Surrogate-model predictions

monoclinic HfO2, Ta_Hf-C_i pair | ML-HSE06 | binding energy (positive if they attract) (Fermi level at mid-gap): 0.08 eV
wurtzite ZnO, Y replacing a Zn atom next to a Zn atom at an interstitial site | estimated HSE06 | pair binding energy (Y_Zn(+1) + Zn_i(+2) + e⁻ → Y_Zn–Zn_i(+2)): -0.57 eV
zinc-blende InP (space group F-43m), Mn_In-H_i pair | ML-HSE06 | binding energy evaluated at the valence band's top: 0.31 eV
CaF2 (space group Fm-3m), Ga on the Ca site next to an extra, interstitial Cl atom | ML-estimated HSE06 | binding energy (positive if they attract) (Fermi level at mid-gap): 1.46 eV
2H-molybdenum disulphide, defect pair of a Co interstitial and a vanadium interstitial | ML-estimated HSE06 | E_bind for neutral pair from neutral constituents (energy cost of separating the pair): 0.63 eV
4H-SiC, Br on the Si sublattice in the first coordination shell of Ge occupying one Si site | surrogate HSE06 | association energy for Br_Si(+1) + Ge_Si(0) → Br_Si–Ge_Si(+1): 0.05 eV
Hf0.5Zr0.5O2 in hafnia's polar orthorhombic form, with Hf and Zr in alternate (001) planes, vacancy on the Zr site beside N on the O site | estimated HSE06 | binding energy (positive if they attract) (N_O(+1) + v_Zr(-2) → N_O–v_Zr(-1)): 3.78 eV
anatase TiO2, F atom at an interstitial site beside a Ca atom occupying a Ti site | ML-predicted HSE06 | equilibrium binding energy at the host's own trapped hole's level: 0.69 eV
InGaZnO4 (space group P2/m), Si on the Ga sublattice immediately neighbouring substitutional Ag on the Ga site, an ordered alloy | ML-predicted HSE06 | binding energy for Ag_Ga(+1) + Si_Ga(+1) → Ag_Ga–Si_Ga(+2): 0.08 eV
quartz (SiO2) (space group P3221), S on O's site next to Y on Si's site | ML-predicted HSE06 | binding energy (positive if they attract) (S_O(0) + Y_Si(0) → S_O–Y_Si(0)): 2.06 eV
diamond cubic Si (space group Fd-3m), complex of F on the Si site and Sb on the Si site | ML-HSE06 | complex binding energy, F_Si(+1) + Sb_Si(+1) → F_Si–Sb_Si(+2): 0.72 eV
2H-AlN, Hf_Al-I_N complex | estimated HSE06 | binding energy (attraction positive) for Hf_Al(+1) + I_N(0) → Hf_Al–I_N(+1): 0.9 eV